crystal & method & remark & n-type Schottky barrier height [eV] \\
\hline
CaPb$_{3}$/β-Ga$_{2}$O$_{3}$(100) interface & ML-r²SCAN with HSE06 band edges & this method failed a lab check & 0.26 \\
Sc$_{3}$Si$_{5}$/AlGaN$_{2}$(10-10) interface & ML-r²SCAN with HSE06 band edges & this method failed a lab check & 1.51 \\
Ni$_{3}$Ge/c-BN(001) interface & ML-r²SCAN with HSE06 band edges & this method failed a lab check & 3.47 \\
ScPd$_{3}$/O-terminated diamond(100) interface & ML-r²SCAN with HSE06 band edges & this method failed a lab check & 3.59 \\
NiP on AlN(0001) & ML-r²SCAN with HSE06 band edges & this method failed a lab check & 2.43 \\
Ti$_{5}$Sn$_{3}$/3C-SiC(100) interface & ML-r²SCAN with HSE06 band edges & this method failed a lab check & 0.29 \\
ErSi on N-terminated diamond(110) & ML-r²SCAN with HSE06 band edges & this method failed a lab check; 4f levels left out & 2.68 \\
YNi$_{3}$/Si(111) interface & ML-r²SCAN with HSE06 band edges & this method failed a lab check & 0.39 \\
ScGe/3C-SiC(100) interface & ML-r²SCAN with HSE06 band edges & this method failed a lab check & 0.33 \\
Hf$_{2}$Au/AlGaSb$_{2}$(001) interface & ML-r²SCAN with HSE06 band edges & this method failed a lab check & 0.40 \\
SnP$_{3}$/GaN(000-1) interface & ML-r²SCAN with HSE06 band edges & this method failed a lab check & 0.24 \\
CoAs/β-Ga$_{2}$O$_{3}$(-201) interface & ML-r²SCAN with HSE06 band edges & this method failed a lab check & 0.91 \\